Estimates, from a fitted model

Table. ML-estimated volume per atom [Å³].
Al₃TlFe₂ 15.3
CsInTe₂Se₈ 31
MoSb2 22
Sr₃NaN 37
SrNi(SbO₄)F₂ 13.0
Na₄Nb₁₁Al₂O₂₀F 11.7
Y2In2H12Cl2O11 10.7
CdI₁.₉₆Cl₀.₀₄ 36
Tm₂Ru 23
Eu₃Si₂ClO₈ 13.6
Ni₃H₂₄Ca₆S₄O₆ 10.7
Zr₃H₂₄C₆Se₄N₆ 11.2
Rb₂NaLaB₂O₆ 15.0
GeH₂Se₂O₆ 12.2
SrHfAs₂O₈ 14.5
Li₂BaSnO₄ 13.5
FeAgSi₂ 13.8
Fe₅S₈ 15.0
SrZrSb₂ 30
Li₂CdRh 15.1
Pb₀.₉₉Ca₀.₀₁Se 29
Fe₀.₈Co₀.₂AsO₄ 12.6
Sr₀.₆Mn₁.₄TaInO₆ 12.3
Ba₅P₃ 35
PH6SbC2Te2N2 15.9
SrMn5Zn3Sb8 24
FeSe₀.₇₂Te₀.₂₈ 20
LaH4Mo2NO8 12.2
CeNi₅Au 14.2
K3Bi2H18C3I9 22
Ta4InTe4Se4 25
Zn₁.₅Co₁₃.₅Ru₃O₁₄ (Cm) 10.7